Machine-learning estimates, not calculations

Formula  Functional  Remark  Work of separation [J/m²]
Fm-3m Ca(100) on F-43m BeSe(100)  ML-r²SCAN+rVV10  this method failed a lab check: work of separation  1.3
MnF₂(100) with a NdSb(100) overlayer  ML-r²SCAN+rVV10  this method failed a lab check: work of separation  1
cubic ZnS(111)A with a CoSi₂(111) overlayer  ML-r²SCAN+rVV10  this method failed a lab check: work of separation  1.1
SrO(100) with a Co₂Si(100) overlayer  ML-r²SCAN+rVV10  this method failed a lab check: work of separation  1.9
LaOF(100) with a ScAs(100) overlayer  ML-r²SCAN+rVV10  this method failed a lab check: work of separation  1.2
LiF(100) with a KN₃(112) overlayer  ML-r²SCAN+rVV10  -  0.4
BaSnO₃(110) with a Zn(0001) overlayer  ML-r²SCAN+rVV10  this method failed a lab check: work of separation  1.1
Ar(100) with a rhombohedral Al₂O₃(11-23) overlayer  ML-r²SCAN+rVV10  -  0.2
I4/mcm Co2B(211) on Im-3m Mo(110)  ML-r²SCAN+rVV10  -  5.2
PdGe(111) with a hexagonal NbN(10-10) overlayer  ML-r²SCAN+rVV10  -  1.5
LaSF(001) with a PbTe(100) overlayer  ML-r²SCAN+rVV10  -  0.4
RbMnF₃(100) with an orthorhombic BaTiO₃(010) overlayer  ML-r²SCAN+rVV10  -  1.2